Provenance: each value below was estimated by a machine-learned model emulating the named method, and none was calculated or measured. Some random noise has been added.

Evaluating the interfacial dopant segregation energy for one Al atom in place of a host Si atom at the silicon (100) face beneath a layer of copper (fcc) (remark: an idealized interface) with surrogate r²SCAN gives -1.3 eV.
We consider the ErGa3/germanium (100) interface with an extra Ag atom between lattice sites (remark: an idealized interface), for which the surrogate r²SCAN best-site segregation energy (interface minus semiconductor interior) is about -2.3 eV.
Estimated segregation energy (energy change on moving the dopant from inside the semiconductor to its most stable interface site) for a single C interstitial at the interface that germanium (110) forms with rhodium (remark: an idealized interface) (surrogate r²SCAN): about -1.77 eV.
Entry for the Si_Ge substitutional defect located at the germanium (111)/niobium monoboride boundary (remark: an idealized interface): surrogate r²SCAN bulk-to-interface segregation energy = about 0.32 eV.
The entry for C49-TiSi2 on germanium (111) with N substituting for Ge at the interface (remark: an idealized interface) records the surrogate r²SCAN dopant segregation energy (best interface site relative to the semiconductor interior, negative if the interface is preferred) as about -3.3 eV.
Surrogate r²SCAN predicts the energy of segregation (dopant at the optimal interface site minus dopant in the semiconductor) for a single Al atom replacing Si located at the silicon (100)/dititanium nitride (relaxed from COD 1100031) boundary (remark: an idealized interface) to be about -1.1 eV.
Using surrogate r²SCAN, we find that the best-site segregation energy (interface minus semiconductor interior) for substitutional Al in the interfacial region of pentatantalum trisilicide/silicon (111) (remark: an idealized interface) is about -1.28 eV.
Modelling one Ti atom in an interstitial position at the plane of contact between a-La0.9Ga0.1O1.5 and SiGe (100) (remark: an idealized interface; a learned potential made the glass) with surrogate r²SCAN, one finds that the segregation energy (final minus initial energy as the dopant leaves the semiconductor interior for the best interface site) is about -4.2 eV.
We consider the zirconium carbide/SiGe (100) heterointerface hosting a substitutional Bi atom (remark: an idealized interface), for which the surrogate r²SCAN solute segregation energy (energy with the dopant at its preferred interface site less that with it in the semiconductor) is -1.9 eV.
